Machine-learning estimates, not calculations

{"formula": "wurtzite gallium mononitride", "sg": "P63mc", "case": "(Hf(Ga) + Cd(Ga)) complex", "xc": "estimated HSE06", "pair binding energy (positive means attraction) for (Cd(Ga)-Hf(Ga))^{×} from Cd(Ga)′ + Hf(Ga)^{•} [eV]": 0.56}
{"formula": "polar orthorhombic hafnium(IV) oxide", "sg": "Pca21", "case": "(Be(i) + Si(Hf)) complex", "xc": "surrogate HSE06", "remark": "shallow levels aren't counted", "(0/2+) transition level above the valence band [eV]": 4.08}
{"formula": "diamond-cubic elemental silicon", "sg": "Fd-3m", "case": "Hf(i) diffusion, q=+2", "xc": "surrogate r2SCAN", "migration barrier [eV]": 1.98}
{"formula": "zinc-blende gallium monophosphide", "sg": "F-43m", "case": "(V(Ga) + Sc(Ga)) complex", "xc": "ML-HSE06", "pair binding energy (positive means attraction) for (Sc(Ga)-V(Ga))′′ from Sc(Ga)^{×} + V(Ga)′′ [eV]": 0.19}
{"formula": "2H-moly disulfide", "sg": "P63/mmc", "case": "(Mn(Mo) + Cl(S)) complex", "xc": "surrogate HSE06", "remark": "shallow levels aren't counted", "(-/0) acceptor level above the valence band [eV]": 1.34}
{"formula": "cubic yttrium sesquioxide", "sg": "Ia-3", "case": "(Te(O) + Mg(Y)) complex", "xc": "ML-predicted HSE06", "remark": "shallow levels aren't counted", "(+/3+) transition level above the valence band [eV]": 1.39}
{"formula": "zinc-blende gallium(III) antimonide", "sg": "F-43m", "case": "Mn(i) diffusion, q=+1", "xc": "ML-r2SCAN", "migration barrier [eV]": 0.38}
{"formula": "quartz-type germanium(IV) oxide", "case": "(Li(i) + C(O)) complex", "xc": "estimated HSE06", "pair binding energy (positive means attraction) for (C(O)-Li(i))^{•••} from C(O)^{••} + Li(i)^{•} [eV]": -0.99}
{"formula": "β-gallium sesquioxide", "sg": "C2/m", "case": "(Zn(Ga) + O(Ga)) complex", "xc": "surrogate HSE06", "remark": "shallow levels aren't counted", "(-/0) acceptor level above the valence band [eV]": 2.88}
{"formula": "cuprite (red copper oxide)", "case": "(Be(i) + V(O)) complex", "xc": "surrogate HSE06", "remark": "shallow levels aren't counted", "(+/2+) double donor level above the valence band [eV]": 1.09}
{"formula": "m-zirconium(IV) oxide", "case": "(W(Zr) + Lu(Zr)) complex", "xc": "estimated HSE06", "remark": "shallow levels aren't counted", "(-/0) acceptor level below the conduction band [eV]": 1.48}
{"formula": "HfZrO4", "sg": "Pc", "case": "Ba on Hf's site next to Ga on Hf's site, an ordered alloy", "xc": "ML-estimated HSE06", "pair binding energy (positive means attraction) for (Ba(Hf)-Ga(Hf))′ from Ba(Hf)^{×} + Ga(Hf)′ [eV]": 1.34}